compound, space group, system, method, result
Au2GaZn4, "C2/m, no. 12", -, ML-DFT (r2SCAN), shear elastic modulus 26.0 GPa
CuF4Hg, "I4/mcm, no. 140", "(102) slab, from the bulk band edges", ML-hybrid DFT (HSE06), ionization potential (IP) 9.10 eV
C10H14B2Au4N2O4Ni, "P-1, no. 2", -, ML-r2SCAN+rVV10, hole effective mass mp* 2.05 m_0
As2LaLi2Na, "P-3m1, no. 164", -, ML-r2SCANh, ion-clamped dielectric constant 9.1
TiOs on Si(111), -, -, ML-DFT (r2SCAN), γ_int 1.07 J/m2
Al2CsH16N8Rb, "P21/m, no. 11", -, ML-r2SCAN and r2SCAN+rVV10, static dielectric constant 6.09
Cs2O14Te2U3, "P-1, no. 2", -, ML-DFT (r2SCAN), electron effective mass m* 45 m_0
AgAl4CuGa, "P4/mmm, no. 123", -, ML-DFT (PBEsol), estimated band gap 0.00 eV